At the ML-r2SCAN meta-GGA level, the (140) surface of Sr2InGe [Amm2] shows a work function Φ of 2.97 eV.

At the ML-GGA-PBEsol level, a Ge4LaY2(107) slab [Immm, no. 71] shows a work function Φ of 3.66 eV.

According to ML-r2SCAN meta-GGA, an In4Li2Mn2Te11(105) slab [I-4m2, no. 119] has a work function Φ of 5.31 eV.

At the ML-r2SCAN meta-GGA level, the (010) surface of CdNiBi2IO9 [P21/c] shows a work function Φ of 5.83 eV.